Surrogate-model predictions for possibly hypothetical materials (not simulated directly):

ML-hybrid DFT (HSE06) gives SrYZrTaO₄N₂ (space group P2₁) a static k value of 40.8.
ML-r2SCANh predicts that Li₃As₃OSe₂F₁₂ (space group Cmcm) has a static k value of 5.37.
ML-r2SCAN+U and HSE06 gives GaFeAs₂O₆ (space group P1̄) a static k value of 8.9.
ML-r2SCAN+rVV10 predicts that Rb₁₃Na₃₉Ag₈P₅N₁₅ (space group P3̄m1) has a static k value of 11.9.
ML-DFT (r2SCAN) gives YAlGeO₅ (space group Imm2) a static k value of 12.0.
ML-DFT (r2SCAN) gives TbLu₃Be₄O₁₀ (space group P1) a static k value of 14.4.
ML-r2SCANh gives ThGeSeS₂ (space group Fddd) a static k value of 27.2.
ML-DFT (r2SCAN) predicts that CsScS2 (space group R-3m) has a static k value of 14.0.